{"compound": "tetragonal RbRaYWO₆", "space_group": "P4/nmm", "method": "ML-DFT (r2SCAN)", "isotopically pure average lattice thermal conductivity at 300 K (r2SCAN, BTE) [W/m-K]": 4.9}
{"compound": "monoclinic Na₉Mg₃Ga₇P₇H₁₅", "space_group": "C2/c", "system": "temperature: 300", "method": "ML-DFT (r2SCAN)", "isotopically pure average lattice thermal conductivity at 300 K (r2SCAN, BTE) [W/m-K]": 0.95}
{"compound": "trigonal InGa₇Se₅S₆", "space_group": "P3m1", "system": "evaluated at temperature T = 300 K", "method": "ML-DFT (r2SCAN)", "phonon thermal conductivity of the isotopically pure crystal [W/m-K]": 6.1}
{"compound": "monoclinic BeIn₂SiS₄", "space_group": "P2/c", "method": "ML-r²SCAN+rVV10", "isotopically pure average lattice thermal conductivity at 300 K (r2SCAN, BTE) [W/m-K]": 0.72}
{"compound": "ThOsH6", "space_group": "R-3m", "method": "ML-DFT (r2SCAN)", "isotopically pure average lattice thermal conductivity at 300 K (r2SCAN, BTE) [W/m-K]": 9.8}
{"compound": "monoclinic Na₂La₄TaNbO₁₂", "space_group": "P2₁/c", "system": "evaluated at temperature T = 300 K", "method": "ML-DFT (r2SCAN)", "phonon thermal conductivity of the isotopically pure crystal [W/m-K]": 1.95}
{"compound": "rhombohedral Ca₂ZnO₃", "space_group": "R3m", "system": "evaluated at temperature T = 300 K", "method": "ML-DFT (r2SCAN)", "phonon thermal conductivity of the isotopically pure crystal [W/m-K]": 7.3}
{"compound": "monoclinic Gd₂Sc₂BiSbO₁₁", "space_group": "C2/c", "system": "evaluated at temperature T = 300 K", "method": "ML-DFT (r2SCAN)", "phonon thermal conductivity of the isotopically pure crystal [W/m-K]": 3.4}